compound, method, remark, result
"Ge–As–Sb–Te glass (7 at.% Ge, 11 at.% As, 15 at.% Sb and 67 at.% Te)", ML-r²SCAN+rVV10, a learned potential made the glass, dens. 5.66 g/cm^3
interface of La₀.₅Y₀.₅Al₀.₅Ga₀.₅O₃ with LaAlO₃ (substrate: KNbO₃(001)), an ML model of a dielectric-dependent hybrid+SOC, this method failed a lab check, conduction band offset of LaAlO₃ with respect to La₀.₅Y₀.₅Al₀.₅Ga₀.₅O₃ -1.07 eV